Machine-learning estimates for possibly hypothetical materials

| Formula | Space group | Case | Method | Remark | Result |
|---|---|---|---|---|---|
| CoRu on top of a-SiO₂ | - | - | ML-r2SCAN meta-GGA | a learned potential made the glass | work per unit area to separate the interface without relaxation 0.8 J/m2 |
| Rb2PbO3 | Cmc21 | (310) surface | ML-r2SCAN meta-GGA | - | E_vac − E_VBM 3.6 eV |